Estimates for ideal, clean interfaces

Lu(10-11) (P6_3/mmc)/Nb(110) (Im-3m) interface
functional: surrogate r²SCAN+rVV10
work of separation: 3.21 J/m²

ZrGe(110) (Pnma)/InGaN2(010) (Pmc2_1) [wurtzite (10-10)] interface
functional: surrogate r²SCAN+rVV10
remark: this method failed a lab check: work of separation
work of separation: 2.17 J/m²

CaGa2As2(10-14) (R-3m)/SrSi6N8(010) (Imm2) interface
functional: surrogate r²SCAN+rVV10
work of separation: 1.08 J/m²

Pnma Fe3C(010) on Pm-3m ScAl3(111)
functional: surrogate r²SCAN+rVV10
work of separation: 3.48 J/m²

Hf2Ge(112) (I4/mcm)/Ir(110) (Fm-3m) interface
functional: surrogate r²SCAN+rVV10
work of separation: 5.24 J/m²

Ta3AlC2(0001) (P6_3/mmc)/Y5Si3(0001) (P6_3/mcm) interface
functional: surrogate r²SCAN+rVV10
work of separation: 3.64 J/m²

YB2(11-20) (P6/mmm)/Al2O3(100) (C2/m) interface
functional: surrogate r²SCAN+rVV10
remark: this method failed a lab check: work of separation
work of separation: 1.12 J/m²

RuO2(110) (P4_2/mnm)/AgCl(100) (Fm-3m) interface
functional: surrogate r²SCAN+rVV10
remark: this method failed a lab check: work of separation
work of separation: 0.84 J/m²

Ru(10-10) (P6_3/mmc)/BiO2(100) (C2/c) interface
functional: surrogate r²SCAN+rVV10
remark: this method failed a lab check: work of separation
work of separation: 2.23 J/m²

Ba2Nb5O9(001) (P4/mmm)/SiO2(100) (P4_12_12) interface
functional: surrogate r²SCAN+rVV10
remark: this method failed a lab check: work of separation
work of separation: 2.16 J/m²

Im-3m Mo(110) on P63mc CdSe(10-10)
functional: surrogate r²SCAN+rVV10
remark: this method failed a lab check: work of separation
work of separation: 1.89 J/m²

Nb(110) (Im-3m)/InN(0001)B (P6_3mc) interface
functional: surrogate r²SCAN+rVV10
remark: this method failed a lab check: work of separation
work of separation: 4.72 J/m²

Pt3Sn(111)/Nb2C(0001) interface
functional: surrogate r²SCAN+rVV10
remark: this method has passed no lab check, and failed one on pairs that react
work of separation: 4.78 J/m²

TiAlN2(110) (P4/mmm) [rock salt (100)]/HfRu(100) (Pm-3m) interface
functional: surrogate r²SCAN+rVV10
work of separation: 3.23 J/m²

P63/mmc AuSn(10-11) on P43212 Y2Ge2O7(001)
functional: surrogate r²SCAN+rVV10
remark: this method failed a lab check: work of separation
work of separation: 0.9 J/m²

TiSe(10-10) (P6_3/mmc)/Nb3Se4(11-20) (P6_3/m) interface
functional: surrogate r²SCAN+rVV10
work of separation: 0.53 J/m²

PrHg(110) (Pm-3m)/Nb3Au(100) (Pm-3n) interface
functional: surrogate r²SCAN+rVV10
work of separation: 2.65 J/m²

FePt(100) (P4/mmm)/Sn(110) (I4_1/amd) interface
functional: surrogate r²SCAN+rVV10
work of separation: 2.88 J/m²

Ir(111) on TiSi2(111) (C49 structure)
functional: surrogate r²SCAN+rVV10
remark: this method has passed no lab check, and failed one on pairs that react
work of separation: 4.2 J/m²

ZrGe2(001) (Cmcm)/Ti5Si3(10-10) (P6_3/mcm) interface
functional: surrogate r²SCAN+rVV10
work of separation: 3.6 J/m²

Pt(100) (Fm-3m)/CuAlS2(110) (I-42d) interface
functional: surrogate r²SCAN+rVV10
remark: this method failed a lab check: work of separation
work of separation: 2.05 J/m²

MoGe2(001) (Pnma)/ZrCoBi(110) (F-43m) interface
functional: surrogate r²SCAN+rVV10
remark: this method failed a lab check: work of separation
work of separation: 2.76 J/m²

PdAs2(100) (Pa-3)/Ti3AlC(100) (Pm-3m) interface
functional: surrogate r²SCAN+rVV10
work of separation: 2.97 J/m²

Pnma Sr3SiO(010) on Fm-3m K2SnCl6(100)
functional: surrogate r²SCAN+rVV10
work of separation: 1.67 J/m²